Estimates, from a fitted model

# ML-estimated heat of formation [eV per atom]; ML-estimated thermal conductivity [W/(m K)]
Mn7GeO12 | -2.03, 4.2
NiMo2O2 | -1.13, 9
IN | 0.57, 2.6
SN2 | 0.67, 6.7
Sc0.92Ti0.08Al3 | -0.47, 72
Mg2RuO4 | -2.25, 6.0
La9Y4As3O27 | -3.42, 2.0
Mg9V6B2O27 | -2.79, 3.4
PtBr2 | -0.32, 3.8
K10Te3H4 | -0.80, 1.4
Li3AsSe4 | -0.81, 1.9
Nd2Te3O12 | -2.02, 3.1
SGa3Ni3 (Ia-3d) | -0.46, 19
RbIBr2 | -1.12, 0.50
Ag7S6Sb (P2_13) | -0.17, 0.27
MgPt5 | -0.33, 37
K2Ti2O5 | -2.91, 2.8
Yb5ZrSi4B4 | -0.70, 5.4
Cd3Se4 | -0.54, 1.1
Li2Cu7 | -0.04, 180
Rb2NaNdCl6 | -2.43, 0.8
Ti0.18Mn5.82N5.4 | -0.47, 20
HoAgF4 | -3.27, 1.4
K2Se2S2O11 | -1.48, 1.3
Fe2Te3O8 | -1.30, 1.9
KGe7 (R-3m) | -0.06, 9
CaBi6 | -0.24, 13
Fe2AsHO5 | -1.50, 3.1
SbN6Se8Cl5 (P21/c) | 0.10, 1.2
Al21Pd8 | -0.57, 43
Zn2Si | -0.06, 9
B2Te3 | 0.06, 6.7